Machine-learning estimates, not calculations

sapphire (Al2O3), F_O-Sc_Al pair by ML-predicted HSE06 (remark: shallow levels aren't counted) → +1/-1 ionization level above the VBM 6.97 eV
wurtzite GaN (P63mc), Cd_Ga-Y_Ga complex by estimated HSE06 (remark: shallow levels aren't counted) → +1/0 ionization level above the VBM 0.01 eV
monoclinic HfO2, complex of La on the Hf site and a V_Hf vacancy by surrogate HSE06 (remark: shallow levels aren't counted) → thermodynamic charge transition level (-3/-5) from the valence band 2.56 eV
wurtzite AlN (P63mc), complex of Se on the N sublattice and the As_N substitutional defect at nearest-neighbour separation by surrogate HSE06 (remark: shallow levels aren't counted) → thermodynamic charge transition level (+1/0) from the valence band 5.18 eV
monoclinic ZrO2, Cl on O's site next to Zr on O's site by surrogate HSE06 (remark: shallow levels aren't counted) → +7/+5 ionization level above the VBM 2.08 eV